Machine-learning estimates, not calculations

## gallium(010) deposited on rock salt-structured tantalum nitride (001)
estimated r²SCAN+rVV10 results
remark: this method has passed no lab check, and failed one on pairs that react
ideal work of separation: 1.83 J/m²

## rhombohedral chromium germanium telluride (0001) on rhombohedral indium monoselenide (0001)
estimated r²SCAN+rVV10 results
ideal work of separation: 0.27 J/m²

## aluminum(001) deposited on antimony trioxide (100)
estimated r²SCAN+rVV10 results
remark: this method failed a lab check: a work of adhesion's change between two substrates
ideal work of separation: 0.27 J/m²

## Pnma LaAsTe(001) on F-43m GaAs(110)
estimated r²SCAN+rVV10 results
ideal work of separation: 0.54 J/m²